Estimated by a model fitted to DFT

According to ML-predicted r²SCAN+rVV10, orthorhombic nickel monosilicide (111) covered by β′-TaRu(101) has a work of separation of 4.3 J/m².